| formula | theory | remark | ΦBn [eV] |
|---|---|---|---|
| ZnO(000-1) covered by HfW2 | ML-r2SCAN with HSE06 band edges | this method failed a lab check | 0.07 |
| Ga2AsP(110) covered by Ta2Si | ML-r2SCAN with HSE06 band edges | this method failed a lab check | 0.93 |
| c-BN(110) covered by LaPt2 | ML-r2SCAN with HSE06 band edges | this method failed a lab check | 2.18 |
| Si(111) covered by YC2, with segregated P | ML-r2SCAN with HSE06 band edges | this method failed a lab check | 0.33 |